ML estimates for materials that may not exist (not calculations).

We ran ML-r2SCAN with HSE06's shift on amorphous Te-Zn-As (13 at.% Zn and 9 at.% As, balance Te) (remark: a learned potential made the glass; this method failed a lab check) and found that its predicted Tauc gap is 0.64 eV.

When the (100) surface of cubic Zr2Ga3O [Fm-3m, cubic] is calculated with ML-DFT (r2SCAN), the work function is 3.82 eV.

We ran ML-DFT (r2SCAN) on hexagonal HfIn4Ga3IrRh4 [P-62m, hexagonal] and found that its bulk modulus is 149 GPa.

When ScTiZn4In2 [Pmmn] is calculated with ML-DFT (r2SCAN), the energy of formation is -0.27 eV/atom.

When a-ZrO2 with a crystalline MoC overlayer, with 2 O/nm² at the interface is calculated with ML-DFT (r2SCAN) (remark: a learned potential made the glass), the unrelaxed work of separation is 3.08 J/m².

We ran an ML model of a dielectric-dependent hybrid with spin–orbit coupling on a La0.5Y0.5Al0.5In0.5O3/La0.5Y0.5Sc0.75In0.25O3 heterostructure on a (001) NaSbO3 substrate (remark: this method failed a lab check) and found that its hole barrier from the first layer into the second is -0.20 eV.

When WNi4/CdTe(110) is calculated with ML-DFT (r2SCAN), the interface energy is 1.25 J/m².

We ran ML-DFT (r2SCAN) on the (001) surface of monoclinic Rb2Zn [P21/m, monoclinic] and found that its surface energy is 0.09 J/m2.

We ran ML-DFT (r2SCAN) on the (001) surface of KSrV4As4 [P-42m] and found that its work function is 1.69 eV.

When Pb(111) on B-ended W2B(001) (CuAl2 structure) is calculated with ML-r2SCAN+rVV10 (remark: this method failed a lab check), the work of separation is 1.47 J/m².

We ran ML-r2SCAN+rVV10 on TaSi2(0001) deposited on TiN(100) (remark: this method failed a lab check) and found that its work of separation is 2.26 J/m².

When Zr2CrRh [P2/c] is calculated with ML-DFT (r2SCAN), the plasma frequency is 2.85 eV.

We ran ML-DFT (r2SCAN) on orthorhombic Hf7Zr14Sb6P6 [Imm2, orthorhombic] and found that its energy of formation is -1.02 eV/atom.

When amorphous hafnium yttrium titanium scandium oxide (Y/(Hf+Y+Ti+Sc) = 0.25, Ti/(Hf+Y+Ti+Sc) = 0.23, Sc/(Hf+Y+Ti+Sc) = 0.2) is calculated with ML-r2SCAN with HSE06's shift (remark: a learned potential made the glass; this method failed a lab check), the predicted Tauc gap is 4.48 eV.

When monolayer MoSe2 on CuZn(110) is calculated with ML-r2SCAN+rVV10, the unrelaxed work of separation is 0.67 J/m².

When hexagonal CuSc6O3Te2 [P63/mcm, hexagonal] is calculated with ML-DFT (r2SCAN), the shear modulus is 54 GPa.

We ran ML-DFT (r2SCAN) on crystalline VN on amorphous ZrO2 with 4.5 O/nm² between them (remark: a learned potential made the glass) and found that its unrelaxed work of separation is 3.84 J/m².

When tetragonal ZnPtBaSe4 [I-4, tetragonal] is calculated with ML-r2SCAN+rVV10, the mean electron mass is 0.85 m_e.

We ran ML-DFT (r2SCAN) on tetragonal Ac8Gd12Cd5Pt5 [P4/mbm, tetragonal] and found that its plasma frequency is 1.80 eV.

When the (11-20) surface of trigonal Sc2Ti3Mo3P4 [P3m1, trigonal] is calculated with ML-DFT (r2SCAN), the surface energy is 1.99 J/m2.

When Mg(0001) on TaN(11−20) (ε-TaN structure) is calculated with ML-r2SCAN+rVV10 (remark: this method failed a lab check), the work of separation is 1.68 J/m².

When the (015) surface of orthorhombic Ni3Ru13 [Amm2, orthorhombic] is calculated with ML-RPBE, the adsorption energy of HCOO by RPBE is -1.16 eV.

When bilayer Hg3AsSe4Cl is calculated with ML-r2SCAN+rVV10 (remark: this method failed a lab check), the work of separation is 0.353 J/m².

We ran ML-r2SCAN with HSE06 band edges on the point defect V_Si in triclinic CdSiO3 [P-1, triclinic] (remark: further charges may be stable) and found that its transition level above valence band (+1/0) is 1.52 eV.